Estimates for ideal, clean interfaces

orthorhombic ZrPtGe(001)/β-Mg2Si(111) stack; ML-r2SCAN+rVV10 (remark: this method failed a lab check: work of separation); work of separation 2.08 J/m2
P63/mmc PtSn(10-11) on Pnma NiGe(101); ML-r2SCAN+rVV10; work of separation 2.52 J/m2
cubic Pd3Sn(100)/cubic TiNiSn(100) stack; ML-r2SCAN+rVV10 (remark: this method failed a lab check: work of separation); work of separation 3.3 J/m2
tetragonal W5Si3(110)/cubic NaCl(110) stack; ML-r2SCAN+rVV10 (remark: this method failed a lab check: work of separation); work of separation 0.71 J/m2